Estimates, from a fitted model

Columns: ML-estimated fundamental gap [eV]; ML-estimated bulk modulus K [GPa]; ML-estimated elastic modulus [GPa]; ML-estimated Debye temperature θ_D [kelvins]; ML-estimated formation enthalpy [eV/at.]
Cs2AgBi0.2Sb0.8Cl6 2.68, 26, 24.6, 164, -1.49
Cu3 I15 Rb6 Tb1 1.73, 12, 14.3, 109, -1.22
CsGdZn0.85Cd0.15Te3 2.08, 20, 30.2, 145, -1.25
Cu1.85Zn0.15O 2.21, 110, 47.9, 235, -0.62
Li4.17B0.83TeO6 4.52, 69, 101, 514, -2.16
Cu2CoSn0.96Pb0.04Se4 1.13, 58, 60, 232, -0.34
Ga3Te2.01Se0.99 1.61, 34, 42.5, 191, -0.63
Ag1 Nd1 S2 2.15, 66, 70, 249, -1.54
Gd0.05Nd2.95GaWO9 (P63, #173) 3.72, 150, 165, 401, -3.14
Al0.95In0.05Sb0.63As0.37 1.63, 62, 82, 314, -0.36
Ca3 Cl2 O4 Zn2 4.24, 73, 102, 389, -2.64
LaTiAgSe4 0.66, 58, 61, 214, -1.37
Al1 Hg2 Li1 S4 2.41, 51, 50, 224, -0.82
YCu1.01K0.99O4 1.27, 90, 107, 400, -2.11
BaLi2SnSe1.6S2.4 (I-42d, #122) 2.65, 35, 47.0, 242, -1.39
Br1 Mo1 Nd1 O4 (C2/m, #12) 2.93, 61, 69, 281, -2.61
Ba5Nb2O10 3.99, 78, 90, 298, -3.13
Cu0.2156Au0.0044Bi2Se3 0.67, 40, 43.7, 161, -0.31
Ge4 In2 Ir4 Sm1 0.22, 160, 175, 283, -0.57
As2 Ca1 S4 2.25, 29, 41.9, 251, -0.78
Al0.98In0.02N 5.78, 210, 313, 918, -1.60
Cu1.22Ca0.7O0.96Rb0.12 2.68, 80, 89, 334, -1.56
Cl6 Rb2 Si1 5.44, 13, 15.9, 168, -1.86
Cd4 Ge2 Hg4 Na2 S13 2.39, 41, 41.3, 194, -0.60